SmGePt2I3Br8 (space group P21/m) by ML-r2SCAN+rVV10 -> electron effective mass 0.95 m0
V in the Mo matrix (T = 900 K) by ML-r2SCAN -> free energy of solute segregation to grain boundaries -0.02 eV
Ir (space group Fm-3m), dilute Bi solute by ML-r2SCAN -> heat of solution ΔH_sol from the pure element 2.98 eV
GdTl9Se3O3 (space group C2) by ML-HSE06 -> optical permittivity ε_opt 10.0
amorphous Ta0.52Ca0.48O1.78 by ML-r2SCAN+rVV10 (remark: a learned potential made the glass) -> Young's modulus of elasticity 81 GPa
Cu6Te3Se8S4 (space group P63/mmc) by ML-r2SCAN+rVV10 -> ΔEf -0.08 eV atom⁻¹
RuAl(110)/Ta3N5(011) (pseudobrookite type) by ML-r2SCAN+rVV10 with HSE06 band edges -> ΦBn 0.28 eV
Sb(0001)/NbO(110) (niobium monoxide type) by ML-r2SCAN+rVV10 (remark: this method failed a lab check) -> interfacial work of separation 1.79 J/m^2